Machine-learning estimates, not calculations

m-O2Zr, nearest-neighbor Cl_i–Mn_i pair | ML-estimated DFT-HSE06 | pairing energy (positive means attraction) for Cl_i^1- + Mn_i^0 -> (Cl_i–Mn_i)^1-: 0.44 eV
θ-Al2O3 [C2/m], nearest-neighbor Se_O–Al_i pair | ML-estimated DFT-HSE06 | pairing energy (positive means attraction) for Fermi energy at the conduction band edge: 0.78 eV